# Output of a DFT surrogate (not calculations)

We ran ML-r²SCAN with hybrid band edges on a-Zn0.6Sr0.4O on top of 4H-SiC (remark: a learned potential made the glass; this method failed a lab check) and found that its electron tunneling barrier is -1.3 eV. We ran ML-r2SCAN meta-GGA on Hg2KAlF6 (Fm-3m) and found that its mh* is 4 m_0. We ran ML-r2SCAN meta-GGA on the (310) surface of Sr2Cu(AsO4)2 (C2/m) (from the bulk band edges) and found that its E_vac − E_VBM is 7.0 eV. We ran ML-r2SCAN meta-GGA on the Rh(La) alloy at 850 K and found that its segregation free energy at grain boundaries (ΔF_seg) is -1.8 eV.